formula  symmetry  method  volume scaling exponent of the magnetic moment
NbCo7  Fm-3m  ML-DFT (r2SCAN)  0.87
SrNi2Ir3  P6/mmm  ML-DFT (r2SCAN)  7.98
CrCu3Sb4  P-3m1  ML-DFT (r2SCAN)  0.71
CoMn6GaGe5  P-6m2  ML-DFT (r2SCAN)  1.18
Ni3CoAs2  Pmc2_1  ML-DFT (r2SCAN)  2.41
Fr2RuF6  P-3m1  ML-DFT (r2SCAN)  0.02
MgNiAl4O8  R3m  ML-r²SCAN+U  0.01
Mn2Cr3Ti(PO4)6  P-1  ML-r²SCAN+U  0.12